Values estimated by a neural network for possibly hypothetical materials

crystal & space group & case & theory & remark & result \\
\hline
cubic CaPb₁₅Se₁₆ & Im3̄m & - & ML-r²SCAN+rVV10 & - & Young's modulus 77 GPa \\
monoclinic Mg₇Zn₂₀SnHg₂Te₃₀ & P2 & - & ML-r²SCANh & - & density 5.31 g/cm³ \\
orthorhombic K₃Rb₃In₂Os₂ & Pmmn & - & ML-DFT (r2SCAN) & - & permittivity at 633 nm (ε2) 7.8 \\
monoclinic Mg₂Rh₄Ga₃ & C2/m & - & ML-DFT (r2SCAN) & - & interband ε2 (2 eV) 17.0 \\
tetragonal Al₄NiNb & P4/mcc & - & ML-DFT (r2SCAN) & - & width of hyperbolic range 0.000 eV \\
orthorhombic ErTaN₂ & Pnma & - & ML-DFT (r2SCAN) & - & colour CIELAB (L*) 71.1 \\
triclinic Sn₃Ru₄Al₂ & P1̄ & - & ML-DFT (r2SCAN) & - & reflectance (633 nm) 48.0 % \\
orthorhombic K₂Te₃ & Cmc2₁ & N incorporated on the Te sublattice & ML-r²SCAN+rVV10 with HSE06 band edges & further charges may be stable & transition level below conduction band (+1/0) 0.73 eV \\
tetragonal Y₅Au₂Sn & I4/mcm & - & ML-DFT (r2SCAN) & - & sunlight absorbed by an opaque piece 45.2 % \\
tetragonal NdTi₂Cu₂Si₁₀W₂ & I4/mmm & - & ML-DFT (r2SCAN) & - & density 6.65 g/cm³ \\
triclinic CaMo₂O₄ & P1̄ & - & ML-r²SCAN+U shifted to the HSE06 gap & - & onset of direct absorption at 10 per μm 2.05 eV \\
triclinic Na₃Li₃Tl₂F₁₂ & P1 & - & ML-r²SCAN and HSE06 & - & total infrared intensity 3944 km/mol \\
rhombohedral Ca₈AgGeRh & R3m & - & ML-DFT (r2SCAN) & - & interband ε2 (0.5 eV) 57 \\
cubic ScTmS₃ & Im3̄m & - & ML-DFT (r2SCAN) & 4f levels left out & predicted gap slope with log volume 2.33 eV \\
rhombohedral Ta₂VCr₃ & R3̄m & - & ML-DFT (r2SCAN) & - & width of hyperbolic range 0.000 eV \\
tetragonal Cu₁₂GeP₃ & P4/mmm & - & ML-DFT (r2SCAN) & - & interband ε2 (0.75 eV) 39.7 \\
rhombohedral Ba₃WO₆ & R3̄ & - & ML-DFT (r2SCAN) & - & cohesive energy with spin-orbit coupling 5.94 eV/atom \\
β-FeSO₄ & - & - & ML-r²SCAN+U & - & Debye temperature of the mean phonon frequency 946 K \\
Cu2TeSe & P-4m2 & - & ML-r²SCAN+rVV10 & - & states at Fermi level 0.67 per eV per atom \\
monoclinic La₂PbTiO₆ & P2₁/c & - & ML-r²SCAN+U & - & longitudinal sound speed 5.23 km/s \\
tetragonal La₅PtHf₁₉ & I4mm & - & ML-DFT (r2SCAN) & - & rms Fermi velocity 2.36 ×10⁵ m/s \\
amorphous Zr59Ti23Si11Hf7 oxide & - & - & ML-r²SCAN+rVV10 & a learned potential made the glass & mean bond length 2.055 Å \\
Ir2Mg5 & C2/c & - & ML-DFT (r2SCAN) & - & net magnetic moment 0.000 μB per atom \\
orthorhombic SrBiO₂I & Cmcm & calculated at 300 K & ML-DFT (r2SCAN) & - & heat capacity weighted anharmonic linewidth percent of frequency 2.19 \\